Estimates for ideal, clean interfaces

[surrogate r2SCAN+rVV10] Fm-3m SrO(100) on Cmcm AgCuS(010): work of interfacial separation = 0.38 J m-2
[surrogate r2SCAN+rVV10] monoclinic Ta₂O₅(100) grown on rhombohedral BaSnF₆(011̄2): work of interfacial separation = 0.81 J m-2
[surrogate r2SCAN+rVV10] rhombohedral InF₃(0001) grown on cubic LiCl(100): work of interfacial separation = 0.31 J m-2
[surrogate r2SCAN+rVV10] Immm V3B4(001) on Pm-3m BaSnO3(100) (remark: this method failed a lab check: work of separation): work of interfacial separation = 3.83 J m-2
[surrogate r2SCAN+rVV10] ZnO(101̄0)–Al₃Sc(111) interface (remark: this method failed a lab check: a work of adhesion's change between two substrates): work of separation (WoS) = 1.97 J m-2
[surrogate r2SCAN+rVV10] orthorhombic Sr₃Sn₂O₇(100) grown on tetragonal ZnGeP₂(101): work of interfacial separation = 0.79 J m-2
[surrogate r2SCAN+rVV10] trigonal HfTe₂(0001) grown on tetragonal LaOBr(001) (remark: this method failed a lab check: work of separation): work of interfacial separation = 0.18 J m-2
[surrogate r2SCAN+rVV10] Pnma ZrPtGe(101) on Im-3m Fe(100): work of interfacial separation = 3.83 J m-2
[surrogate r2SCAN+rVV10] hexagonal Sr(0001) grown on tetragonal BiOF(001) (remark: this method failed a lab check: work of separation): work of interfacial separation = 0.95 J m-2
[surrogate r2SCAN+rVV10] rutile-structured TiO₂(100)–Na(110) interface (remark: this method failed a lab check: a work of adhesion's change between two substrates): work of separation (WoS) = 1.15 J m-2
[surrogate r2SCAN+rVV10] orthorhombic Ni₃B(010) grown on hexagonal C(0001): work of interfacial separation = 1.36 J m-2
[surrogate r2SCAN+rVV10] MgCO₃(101̄4)–Bi(0001) interface (remark: this method failed a lab check: a work of adhesion's change between two substrates): work of separation (WoS) = 0.26 J m-2
[surrogate r2SCAN+rVV10] trigonal NiTe₂(0001) grown on orthorhombic TiGe₂(010): work of interfacial separation = 0.94 J m-2
[surrogate r2SCAN+rVV10] orthorhombic Y₄C₅(110) grown on tetragonal NbPd₃(001): work of interfacial separation = 3.04 J m-2
[surrogate r2SCAN+rVV10] bct In(101) grown on orthorhombic Ta₅B₆(010): work of interfacial separation = 2.37 J m-2
[surrogate r2SCAN+rVV10] hexagonal close-packed Os(0001) grown on cubic antiperovskite Ca₃PN(100) (remark: this method failed a lab check: work of separation): work of interfacial separation = 1.9 J m-2
[surrogate r2SCAN+rVV10] orthorhombic Ti₃B₄(001) grown on tetragonal La₂O₂Te(101) (remark: this method failed a lab check: work of separation): work of interfacial separation = 0.91 J m-2
[surrogate r2SCAN+rVV10] Cmc21 Bi2SiO5(100) on Pmc21 AlGaN2(100) [wurtzite (11-20)]: work of interfacial separation = 3.6 J m-2
[surrogate r2SCAN+rVV10] B1 LiF(100) grown on tetragonal ZnGeAs₂(100): work of interfacial separation = 0.16 J m-2
[surrogate r2SCAN+rVV10] orthorhombic Cu₂SnTe₃(010) grown on tetragonal Mo₅Ge₃(110): work of interfacial separation = 2.11 J m-2
[surrogate r2SCAN+rVV10] monoclinic Sr₂Ru₃O₁₀(100) grown on tetragonal CuInS₂(103) (remark: this method failed a lab check: work of separation): work of interfacial separation = 0.74 J m-2
[surrogate r2SCAN+rVV10] P21/c Pd7Se2(100) on Fm-3m Cu(100): work of interfacial separation = 2.93 J m-2
[surrogate r2SCAN+rVV10] P63/mmc PdTe(10-10) on Pnma PdGe(101): work of interfacial separation = 1.53 J m-2
[surrogate r2SCAN+rVV10] tetragonal RbAgO(110) grown on high-temperature BaGeO₃(001): work of interfacial separation = 0.53 J m-2